Machine-learning estimates for possibly hypothetical materials.

When Mn2Fe2P2O11 (space group C2221, #20) is calculated with ML-r2SCAN+U, the hole effective mass mh* is 3.09 m_e.

We ran ML-r²SCAN on GdNa2CoO4 (space group P-3m1) and found that its hole effective mass mh* is 5.7 m_e.

We ran ML-r2SCAN+rVV10 on P12H8Br2FeN4 (space group Pnnm, #58) and found that its hole effective mass mh* is 12.4 m_e.

We ran ML-r²SCAN on Na2BeGeSe4 (space group I-4, #82) and found that its hole effective mass mh* is 0.77 m_e.

When KCaPO4 (space group Pnma) is calculated with ML-r²SCAN, the hole effective mass mh* is 4.3 m_e.

When CsKCuPO4 (space group P21/c, #14) is calculated with ML-r²SCAN, the hole effective mass mh* is 9.9 m_e.

We ran ML-r²SCAN on CsBiSb2H4O9 (space group Fdd2) and found that its hole effective mass mh* is 3.21 m_e.

When Mg2LuNbO6 (space group P21/c, #14) is calculated with ML-r²SCAN, the hole effective mass mh* is 3.4 m_e.